# A fitted model's guesses for real and hypothetical materials (not first-principles results)

Crystal, Symmetry, Method, Solar absorptance of an opaque sample [%]
cubic Er3ZrCr3Co12Pd2, F-43m, ML-r2SCAN meta-GGA, 38
orthorhombic BaAu2Al4, Pnma, ML-r2SCAN meta-GGA, 39
ScRh4Pd6, I-42m, ML-r2SCAN meta-GGA, 28
orthorhombic NiPd3Si4, Pmc2_1, ML-r2SCAN meta-GGA, 46
monoclinic La2ScPt4Zn3, C2/m, ML-r2SCAN meta-GGA, 41
trigonal In7Ni2Ir2Pd2, P-3m1, ML-r2SCAN meta-GGA, 39
cubic ScTaRu2, Fm-3m, ML-r2SCAN meta-GGA, 45
orthorhombic Th3PtTe, Cmcm, ML-r2SCAN meta-GGA, 40
tetragonal Ga3TaRu4, P4/nmm, ML-r2SCAN meta-GGA, 49
tetragonal MgCo4P2, P4_2/mnm, ML-r2SCAN meta-GGA, 41
cubic Y4RuGe, F-43m, ML-r2SCAN meta-GGA, 45
monoclinic CaNiSn, P2_1/c, ML-r2SCAN meta-GGA, 45
monoclinic Hf5AuBi3, P2_1/c, ML-r2SCAN meta-GGA, 47
La7Ge8P3, Pbam, ML-r2SCAN meta-GGA, 51
Mg3Pd4Sn2, P-3m1, ML-r2SCAN meta-GGA, 35
GaCoPdAl, F-43m, ML-r2SCAN meta-GGA, 43
orthorhombic La21Sc3Al6Zn2, Fmmm, ML-r2SCAN meta-GGA, 34
trigonal Hf3V8Mo, P3m1, ML-r2SCAN meta-GGA, 36
trigonal PdZnAs2, P-3m1, ML-r2SCAN meta-GGA, 33
hexagonal Ba3Pt7Ag8, P-62m, ML-r2SCAN meta-GGA, 45
La4GaSiIr7, Pm, ML-r2SCAN meta-GGA, 42
TiAl4Fe3NiPd6, P4/mmm, ML-r2SCAN meta-GGA, 39
tetragonal Ta2VPtP, P4/mmm, ML-r2SCAN meta-GGA, 42
orthorhombic Mn7Nb4Co7RuRh, Pnma, ML-r2SCAN meta-GGA, 40